ML estimates (not first-principles results):

- ScAlCuO (space group P63/mmc, no. 194), neutral O-site vacancy (VO), O-rich regime: ML-r2SCAN meta-GGA defect formation energy 6.09 eV
- K11Zr26N39 (space group P-1), neutral N vacancy, N-rich: ML-r2SCAN meta-GGA defect formation energy 0.46 eV
- TlGe (space group P63/mmc), neutral Tl vacancy, Tl-rich: ML-r²SCAN+rVV10 defect formation energy 0.54 eV
- Cu8OF3 (space group Cmmm), neutral F vacancy, F-rich: ML-r2SCAN meta-GGA defect formation energy 3.11 eV
- RaErAgSe3 (space group C2/m, no. 12), neutral Ra-site vacancy (VRa), Ra-rich regime: ML-r2SCAN meta-GGA defect formation energy 5.59 eV
- Ca2In5Ga (space group I4/mmm, no. 139), neutral Ga-site vacancy (VGa), Ga-rich regime: ML-r2SCAN meta-GGA defect formation energy 0.51 eV
- Ta3Ag4Si4 (space group Immm, no. 71), neutral Ta-site vacancy (VTa), Ta-rich regime: ML-r2SCAN meta-GGA defect formation energy 1.52 eV
- AgBe2AlSe2S2 (space group Cm, no. 8), neutral Se-site vacancy (VSe), Se-rich regime: ML-r²SCAN+rVV10 defect formation energy 2.58 eV
- ScVGe (space group P4/nmm, no. 129), neutral Ge-site vacancy (v(Ge)), Ge-rich regime: ML-r2SCAN meta-GGA defect formation energy 3.81 eV
- La6WO12 (space group R-3, no. 148), neutral W-site vacancy (VW), W-rich regime: ML-r2SCAN meta-GGA defect formation energy 15.56 eV
- Y4TiS4 (space group I4/m, no. 87), neutral Y-site vacancy (VY), Y-rich regime: ML-r2SCAN meta-GGA defect formation energy 2.01 eV
- BeGeN2 (space group Pca21, no. 29), neutral N-site vacancy (VN), N-rich regime: ML-r2SCAN meta-GGA defect formation energy 3.87 eV
- YFe11Si (space group Imm2), neutral Si vacancy, Si-rich: ML-r2SCAN meta-GGA defect formation energy 2.82 eV
- Sr2YCrO5 (space group P-421m, no. 113), neutral O-site vacancy (VO), O-rich regime: ML-r2SCAN meta-GGA defect formation energy 5.43 eV
- Pr7Ga14SiSn3Pd11 (space group C2, no. 5), neutral Pd-site vacancy (VPd), Pd-rich regime: ML-r2SCAN meta-GGA defect formation energy 1.48 eV
- Mg3NiNb2O9 (space group P321), neutral O vacancy, O-rich: ML-r2SCAN meta-GGA defect formation energy 5.91 eV